Calculated results with some random noise added

* β-Ga2O3, Hf on the Ga site beside a Be atom occupying a Ga site: approximate HSE06 binding energy (positive if they attract) (Fermi level at mid-gap) 0.51 eV
* silicon, 1NN complex of the P-on-Si substitution with interstitial C: approximate HSE06 binding energy (Fermi level at the conduction band's bottom) 1.4 eV
* diamond, Ge on the C sublattice and the Mg_C substitutional defect side by side: approximate HSE06 energy released by the reaction Ge_C(0) + Mg_C(-1) → Ge_C–Mg_C(-1) 0.65 eV
* HfO2 [Pca21], La substituting for Hf next to C occupying one O site: approximate HSE06 (remark: the host may rearrange around C_O–La_Hf(+5); C_O–La_Hf(+5) may not be converged; the host may rearrange around C_O(+6); C_O(+6) may not be converged) binding energy for C_O(+6) + La_Hf(-1) → C_O–La_Hf(+5) 1.24 eV
* wurtzite GaN [P63mc], one Li atom in place of a host Ga atom immediately neighbouring S at a site normally held by N: approximate HSE06 pair binding energy at total charge -1 1.4 eV
* CuAu-I ordered InGaAs2 [P-4m2], S on As's site next to interstitial H, an ordered alloy: approximate HSE06 binding energy at E_F = the valence band's top -0.12 eV
* monoclinic ZrO2 [P21/c], La_Zr-Mg_Zr complex: approximate HSE06 (remark: the host may rearrange around La_Zr–Mg_Zr(-1)) binding energy (positive if they attract) (La_Zr(-1) + Mg_Zr(0) → La_Zr–Mg_Zr(-1)) 0.72 eV
* hafnon, HfSiO4, F substituting for O immediately neighbouring substitutional F on the O site: approximate HSE06 (remark: some electrons of F_O–F_O(-4) may be the host's own; the host may rearrange around F_O(-1)) binding energy (positive if they attract) (F_O(-1) + F_O(-1) + 2 e⁻ → F_O–F_O(-4)) -0.01 eV
* rutile GeO2 [P42/mnm], Ga_Ge substitution beside gallium in place of one germanium atom: approximate HSE06 binding energy (positive if they attract) (Ga_Ge(0) + Ga_Ge(0) → Ga_Ge–Ga_Ge(0)) 0.39 eV
* zinc-blende GaSb, Zn_Ga-V_Sb pair: approximate HSE06 (remark: v_Sb can rearrange into a lower defect) binding energy with pair and constituents neutral 1.35 eV
* 4H-SiC, Al_Si-B_C pair: approximate HSE06 binding energy (positive if they attract) (Al_Si(0) + B_C(0) → Al_Si–B_C(0)) 1.16 eV
* α-quartz SiO2, C at a Si site paired with a S_O substitution: approximate HSE06 (remark: C_Si–S_O(-2) can rearrange into a lower defect; some electrons of C_Si–S_O(-2) may be the host's own; C_Si–S_O can rearrange into a lower defect; the host may rearrange around C_Si–S_O(-2); some electrons of C_Si(-2) may be the host's own; the host may rearrange around C_Si(-2)) binding energy evaluated at the conduction band's bottom 1.79 eV
* Hf0.5Zr0.5O2 in hafnia's polar orthorhombic form, with Hf and Zr in alternate (001) planes, complex of the Al_Zr substitutional defect and the Ti_Hf substitutional defect at nearest-neighbour separation: approximate HSE06 binding energy (positive if they attract) (Al_Zr(-1) + Ti_Hf(0) → Al_Zr–Ti_Hf(-1)) -0.03 eV
* cubic Y2O3, nearest-neighbor pair of Si substituting for Y and Hf on the Y site: approximate HSE06 defect-pair binding energy for Hf_Y(-1) + Si_Y(-1) → Hf_Y–Si_Y(-2) 0.56 eV
* α-Al2O3, Si on Al's site next to Y on Al's site: approximate HSE06 (remark: Si_Al–Y_Al(-3) may not be converged; some electrons of Si_Al–Y_Al(-3) may be the host's own; some electrons of Si_Al(-3) may be the host's own) binding energy for Si_Al(-3) + Y_Al(0) → Si_Al–Y_Al(-3) 0.98 eV
* wurtzite AlN, Si_Al-N_i complex: approximate HSE06 defect-pair binding energy for Si_Al(+1) + N_i(0) → Si_Al–N_i(+1) 0.65 eV
* bulk 2H-MoS2, first-neighbour pair formed by Se on the S sublattice and a single Cl atom replacing S: approximate HSE06 (remark: Cl_S–Se_S(0) has its parts in two layers) binding energy of the neutral pair -0.06 eV
* zinc-blende SiGe [F-43m], P occupying one Ge site in the first coordination shell of the Ge monovacancy, an ordered alloy: approximate HSE06 (remark: P_Ge–v_Ge(-1) can rearrange into a lower defect; the host may rearrange around P_Ge–v_Ge(-1); P_Ge–v_Ge can rearrange into a lower defect; v_Ge(-2) can rearrange into a lower defect) fixed-charge binding energy for P_Ge(+1) + v_Ge(-2) → P_Ge–v_Ge(-1) 1.01 eV
* hexagonal La2O3 [P-3m1], single Si atom replacing La immediately neighbouring the V_O defect: approximate HSE06 (remark: the host may rearrange around Si_La–v_O(-3)) binding energy (positive if they attract) (Si_La(-1) + v_O(-2) → Si_La–v_O(-3)) 0.86 eV
* antiferrodistortive SrTiO3, vacancy of Sr next to a vacancy of Sr: approximate HSE06 (remark: sensitive to the host's soft mode; the perfect host can distort, which the reference lacks; the host may rearrange around v_Sr–v_Sr(0); the host may rearrange around v_Sr(0)) binding energy (positive if they attract) (between neutral defects) 0.91 eV
* rock-salt MgO, B_Mg-V_Mg complex: approximate HSE06 fixed-charge binding energy for B_Mg(+1) + v_Mg(+1) → B_Mg–v_Mg(+2) 0.56 eV
* zinc-blende GaAs, As substituting for Ga paired with a Cu_Ga substitution: approximate HSE06 binding energy for E_F pinned at the valence band's top 0.35 eV
* zinc-blende AlAs [F-43m], O-on-As substitution immediately neighbouring C at a site normally held by As: approximate HSE06 equilibrium binding energy at the conduction band's bottom -0.27 eV
* CaF2 [Fm-3m], F_i-F_i complex: approximate HSE06 (remark: the host may rearrange around F_i(+1)) pair binding energy (F_i(0) + F_i(+1) → F_i–F_i(+1)) 1 eV
* β-Si3N4, Si substituting for N with the P-on-Si substitution as its nearest neighbour: approximate HSE06 (remark: some electrons of P_Si–Si_N(-3) may be the host's own; P_Si–Si_N can rearrange into a lower defect) pair binding energy (P_Si(-2) + Si_N(-1) → P_Si–Si_N(-3)) 3.25 eV
* 2H-WS2 [P63/mmc], complex of a carbon atom occupying a sulfur site and niobium on the tungsten site: approximate HSE06 energy gain upon C_S(-1) + Nb_W(-1) → C_S–Nb_W(-2) -0.59 eV
* zinc-blende CdTe, Ga_Cd-V_Te pair: approximate HSE06 binding energy (positive if they attract) (Ga_Cd(+1) + v_Te(0) + 2 e⁻ → Ga_Cd–v_Te(-1)) 1.12 eV
* Si2N2O [Cmc21], N_O-H_i pair: approximate HSE06 binding energy (positive if they attract) (N_O(-1) + H_i(-1) → N_O–H_i(-2)) -0.77 eV
* bixbyite In2O3 [Ia-3], nearest-neighbor pair of a missing In atom and N substituting for O: approximate HSE06 stabilization energy of the pair in N_O(+4) + v_In(0) → N_O–v_In(+4) 5.23 eV